HfZr₁₄Ta₂V₇ in P3 / ML-r2SCAN / maximum local magnetic moment 1.88 μB
Cs₄K₃TlCo₄O₈ in I-42d / ML-r²SCAN+U / maximum local magnetic moment 2.33 μB
Ba₂NiAl₂GeO₈ in Pmc2₁ / ML-r²SCAN+U / maximum local magnetic moment 1.78 μB
Rb₅Li₅CdMn₄S₁₀ in Cm / ML-r²SCAN+rVV10 / maximum local magnetic moment 4.1 μB
CrNi₃Mo₃As in P4/mmm / ML-r2SCAN / maximum local magnetic moment 2.07 μB
Sc₈Cu₇CrO₂₄ in Pm-3m / ML-r²SCAN+U / maximum local magnetic moment 2.21 μB
V₃Zn₈Ni₁₂B₆ in Fm-3m / ML-r2SCAN / maximum local magnetic moment 0.94 μB
Ra₂PMoO₆ in P2₁/c / ML-r2SCAN / maximum local magnetic moment 1.58 μB
Na₃Nb₂VTe₆ in P6₃/mcm / ML-r²SCAN+rVV10 / maximum local magnetic moment 2.26 μB
Mn₂AlFeN in P4/nmm / ML-r2SCAN / maximum local magnetic moment 3.23 μB
YMn₂C₂ in P-3m1 / ML-r2SCAN / maximum local magnetic moment 2.30 μB
Sc4Zn5Ga8Co3Ag in I4mm / ML-r2SCAN / maximum local magnetic moment 0.85 μB
Ga₆Sn₅Ir₃Au₂ in R-3m / ML-r2SCAN / maximum local magnetic moment 0.175 μB
GaCoRh₂ in Cmcm / ML-r2SCAN / maximum local magnetic moment 2.21 μB
KZrMn4Cr3S10 in P-1 / ML-HSE06 / maximum local magnetic moment 4.3 μB
AuIr₂S₄ in Fd-3m / ML-r2SCAN / maximum local magnetic moment 0.165 μB